All results below come from a machine-learned surrogate that estimates what the named method would give; none is a calculation or measurement. Some random noise has been added.

Result for the Pd–Cl complex (Pd_Zn–Cl_S) in cubic zinc monosulfide, ML-HSE06 level, pairing energy (isolated defects minus complex) for neutral defects: 1.50 eV.
The short answer is that the ML-HSE06 complex binding energy for neutral defects (positive if bound) for the Zrᵢ–Naᵢ complex in anatase TiO₂ is about -0.01 eV.
The relaxed separation work (lower of the values for leaving the impurity on the film or on the substrate) that ML-r2SCAN assigns to an overlayer of Cr(110) on Y2O3(110) with hydrogen at 0.42 monolayer coverage at the buried interface (remark: not checked against measurements) is 0.99 J/m².
We consider the first-neighbour pair formed by a single S vacancy and the P_S substitutional defect in single-layer MoS2, for which the ML-HSE06 neutral binding energy (referenced to the two isolated neutral defects, positive if pairing is favoured) is about 1.61 eV.
For an interstitial ruthenium atom at the buried interface of NiSb-covered Si(100) (remark: an idealized interface), we find the ML-r2SCAN segregation energy (best interface site versus semiconductor bulk, negative values favour pile-up) to be -2.71 eV.
We consider the germanium-on-Si substitution where Cu (fcc) meets Si(100) (remark: an idealized interface), for which the ML-r2SCAN energy of segregation (dopant at the optimal interface site minus dopant in the semiconductor) is 0.2 eV.
ML-r2SCAN predicts the interfacial segregation energy for substitutional arsenic on the Ge site at the plane of contact between TaGe2 (CrSi2 type) and Ge(110) (remark: an idealized interface) to be about -1.5 eV.
The entry for a substitutional Cd atom paired with a Fe interstitial in Si (silicon) records the ML-HSE06 association energy for neutral pair from neutral constituents (isolated defects minus complex) as about 1.3 eV.
[ML-HSE06] The binding energy (positive if they attract) (between neutral defects) for a substitutional C impurity at the Ge site next to a substitutional H impurity at the O site in α-quartz germanium dioxide (#152) is about 1.52 eV.
For reference, the ML-r2SCAN+rVV10 relaxed separation work (lower of the values for leaving the impurity on the film or on the substrate) for Ti(0001) deposited over 8.0e14 zirconium atoms per square centimetre on YF3(001) (remark: this method failed a lab check: a work of adhesion's change between two substrates) is 1.2 J/m².
Question: For the In(101)-on-TiN(110) interface carrying carbon impurities at 5.9e14 cm⁻² (remark: this method has passed no lab check, and failed one on pairs that react), what is the work of separation (relaxed, with the impurity staying on whichever surface gives the lower energy) in ML-r2SCAN+rVV10? Answer: about 1.5 J/m².
Note on Bi(0001) in contact with LaB6(111) across an interface containing hydrogen impurities at 6.7e14 cm⁻² (remark: not checked against measurements): impurity-modified work of separation with ML-r2SCAN is 0.2 J/m².
Entry for diamond cubic silicon containing an interstitial titanium atom attached to a single Sn3V defect: ML-HSE06 trapping energy (energy released when the neutral cluster binds one more neutral interstitial) = 1.7 eV.
Within ML-HSE06, the binding energy (positive if they attract) (between neutral defects) for a bismuth–aluminum defect pair (Bi$_{\mathrm{Si}}$–Al$_{\mathrm{Ge}}$) in zincblende Si$_{0.5}$Ge$_{0.5}$ (alloy with ordered site occupancy) comes to 1.65 eV.
The ML-r2SCAN number for the segregation energy of an interstitial chromium atom at the Ge(100) face beneath a layer of Zn (hcp) (remark: an idealized interface) is -1.81 eV.
In the case of one lithium atom in an interstitial position at the interface that Si(100) forms with TiSb (remark: an idealized interface), the interface segregation energy from ML-r2SCAN is about -0.4 eV.
According to ML-r2SCAN+rVV10, the work of separation (relaxed, with the impurity staying on whichever surface gives the lower energy) for Au(111) on CeO2(110) with carbon at 0.18 monolayer coverage between them (remark: this method failed a lab check: a work of adhesion's change between two substrates) equals 1.0 J/m².
The ML-r2SCAN+rVV10 prediction for the relaxed adhesion energy (work per area to split the interface, minimized over which surface keeps the impurity) of an interface holding magnesium impurities at 1.0e15 cm⁻² between Rh(111) and MoN(10-11) (remark: this method has passed no lab check, and failed one on pairs that react) is 2.96 J/m².
